# Machine-learning estimates for real and hypothetical materials (not calculations)

With ML-r2SCAN and HSE06, we obtain for PrPtSb in F-43m a largest longitudinal d of 5.6 pC/N.
Calculations on V(110) on RuO2(101) (rutile structure) with ML-r2SCAN+rVV10 (remark: this method failed a lab check) yield a contact angle of 26 degrees.
With ML-r2SCAN+rVV10 shifted to the HSE06 gap, we obtain for Si<sub>7</sub>H<sub>5</sub>F<sub>2</sub>O<sub>2</sub>Ho in P2<sub>1</sub>/m a birefringence at 589 nm of 0.47.
With ML-r2SCAN+rVV10 and r2SCAN, we obtain for Bi<sub>2</sub>GeS<sub>4</sub> in R-3m a hole Frohlich coupling of 1.43.